A fitted model's guesses (not calculations).

ML-r2SCAN+U+rVV10 run on O8Sr2V3 (#12) finished: ferromagnetic stabilization energy relative to the lowest competing magnetic order = 0 meV per magnetic atom
ML-r²SCAN run on LaCuAgGa2 (P4/nmm) finished: R(633 nm) = 60 %
ML-r²SCAN run on ordered Zn0.4Cd0.6In4Sb4S (#160) finished: highest Γ-point LO phonon wavenumber = 271 cm^-1
ML-r2SCAN+rVV10 run on NaO4Se12Sn3Tl13 (#1) finished: energy separation ΔE to the next valence band = 0.16 eV
ML-r2SCAN+U run on B3CrFeO7 (#67) finished: vibrational contribution to the free energy at 600 K = 47 meV atom⁻¹
ML-r2SCAN+rVV10 run on GaSeSi (#186) finished: density-of-states mass of conduction electrons = 0.6 mₑ
ML-r²SCAN run on Bi4CdO8Sr (#58) finished: r2SCAN band gap without spin-orbit coupling = 2.1 eV
ML-r2SCAN + spin-orbit coupling run on C12H10BrHf3O2S (P-1) finished: conduction band spin-splitting energy = 0 meV